crystal	symmetry	system	functional	remark	ionization energy [eV]
AgMgVO4	Pnma	(100) surface, from the bulk band edges	ML-r2SCAN	-	5.62
hexagonal Al1 Fe1 Nd3 Se7(11-20) surface	#173	from the bulk band edges	ML-HSE06	4f levels left out	4.38
cubic Cl8 Hg1 Na6(111) surface	#225	from the bulk band edges	ML-r²SCAN+rVV10	-	6.85
monoclinic Cr1 Ge1 O8 Se2(001) surface	#11	from the bulk band edges	ML-r²SCAN+U	-	5.35
monoclinic Ba1 S2 Sn1(001) surface	#14	from the bulk band edges	ML-HSE06	-	4.37
triclinic C22H28Ag2N4O10S2(001) surface	#2	from the bulk band edges	ML-HSE06	-	6.23
rhombohedral O6 Sr3 Te1(11-26) surface	#148	from the bulk band edges	ML-r2SCAN	-	4.98
orthorhombic F4 Ga1 Na1(100) surface	#63	from the bulk band edges	ML-r2SCAN	-	9.31
monoclinic C2 Ca2 Ga1 N5(20-1) surface	#8	from the bulk band edges	ML-r2SCAN	-	4.67
tetragonal Lu1 O4 V1(112) surface	#88	from the bulk band edges	ML-HSE06	-	8.50
Ca2ZrO4	P21/c	(10-1) surface, from the bulk band edges	ML-r2SCAN	-	5.47
triclinic Br6 Np1 Sn1(10-1) surface	#2	from the bulk band edges	ML-HSE06	-	6.80
rhombohedral Fe1 O1(0001) surface	#166	from the bulk band edges	ML-r²SCAN+rVV10	-	4.80
monoclinic Mg1 O3 Si1(110) surface	#15	from the bulk band edges	ML-HSE06	-	8.64
Mg3Ti7Fe3WO23	C2/c	(001) surface, from the bulk band edges	ML-HSE06	-	5.00
PuO2(SO4)	P21/c	(10-2) surface, from the bulk band edges	ML-r²SCAN+U	-	8.54
orthorhombic Cd2 Se2 Te1 Zn1(110) surface	#36	from the bulk band edges	ML-r²SCAN+rVV10	-	5.78
trigonal Al1 Ba1 I1 O6(11-20) surface	#149	from the bulk band edges	ML-r2SCAN	-	7.64
triclinic O9 Sc4 Sr3(001) surface	#2	from the bulk band edges	ML-r2SCAN	-	4.65
double perovskite Y2NiMnO6(010) surface	-	from the bulk band edges	ML-r²SCAN+U	-	6.28
rhombohedral Ca1 O3 Ti1(01-12) surface	#148	from the bulk band edges	ML-r2SCAN	-	5.84
monoclinic F5 V1(100) surface	#15	from the bulk band edges	ML-r²SCAN+rVV10	-	10.58
tetragonal Ba3 O7 Si2(112) surface	#139	from the bulk band edges	ML-r2SCAN	-	4.08
Mg7VO8	P4/mmm	(001) surface, from the bulk band edges	ML-r²SCAN+U	-	2.42